Sc8Te18Ir8S (P-31m, No. 162) by ML-r²SCAN => interband ε2 (2 eV) 14.2
SrIr2Ga2B (P4/mmm, No. 123) by ML-r²SCAN => interband ε2 (2 eV) 12.2
CaSrAu4Ga2 (R-3m, No. 166) by ML-r²SCAN => interband ε2 (2 eV) 7.2
Hg4TeSeO2 (R-3m) by ML-r2SCAN+rVV10 => interband ε2 (2 eV) 5.23
BaPt3In4 (P4/mmm, No. 123) by ML-r²SCAN => interband ε2 (2 eV) 10.9
Ba4Cu3Sn (P-4m2) by ML-r²SCAN => interband ε2 (2 eV) 10.5
Mn2CrMo11Ir10 (P-3m1, No. 164) by ML-r²SCAN => interband ε2 (2 eV) 36.3
Hf2Zn4Pd10Au9 (P4/mmm, No. 123) by ML-r²SCAN => interband ε2 (2 eV) 21.0
Ta5Mo4Ir (P4/mmm, No. 123) by ML-r²SCAN => interband ε2 (2 eV) 23.3
Ba5Hf5Ga6Cu4 (F-43m) by ML-r²SCAN => interband ε2 (2 eV) 20.4
Sr2CuZn4Sn3 (P-4m2, No. 115) by ML-r²SCAN => interband ε2 (2 eV) 21.8
BaSrNi4As4 (Pm) by ML-r²SCAN => interband ε2 (2 eV) 9.0
MgZr2S4 (P-42m, No. 111) by ML-r²SCAN => interband ε2 (2 eV) 1.36
YRh2P (Cmcm, No. 63) by ML-r²SCAN => interband ε2 (2 eV) 19.6
Zr2In3Te3Se6 (Pmmn) by ML-r²SCAN => interband ε2 (2 eV) 5.81
AuInSi4 (Pmmn, No. 59) by ML-r²SCAN => interband ε2 (2 eV) 20.1
Ag9Au2Pd (P4/mmm) by ML-r²SCAN => interband ε2 (2 eV) 3.30
Zr2TaNi2P4Ir2 (Pm) by ML-r²SCAN => interband ε2 (2 eV) 20.8
Sc4In5Ho (Cmcm, No. 63) by ML-r²SCAN => interband ε2 (2 eV) 20.3
YGaV (C2/m, No. 12) by ML-r²SCAN => interband ε2 (2 eV) 19.7
CrNi2Si2 (P4/mbm, No. 127) by ML-r²SCAN => interband ε2 (2 eV) 21.2
HfNi2ZnSb2 (I-42d, No. 122) by ML-r²SCAN => interband ε2 (2 eV) 17.6
Sc6AlSn (P-6m2, No. 187) by ML-r²SCAN => interband ε2 (2 eV) 17.7
NbGe6 (I4/mmm, No. 139) by ML-r²SCAN => interband ε2 (2 eV) 34.6